Within ML-DFT (r2SCAN), TaNbSi (P4/mbm) is found to have a plasma frequency ω$_{p}$ of 3.61 eV.
AlZn5In3Cu6Ni3 (I-4c2) was studied in ML-DFT (r2SCAN), where its plasma frequency ω$_{p}$ equals 6.18 eV.
Within ML-DFT (r2SCAN), a (001)-oriented MgCu$_{2}$F$_{4}$ surface (I4$_{1}$/amd, No. 141) is found to have an ionization energy of 4.94 eV.
a (332)-oriented Nb$_{2}$Si surface (I4/mcm, No. 140) was studied in ML-DFT (r2SCAN), where its work function Φ equals 4.24 eV.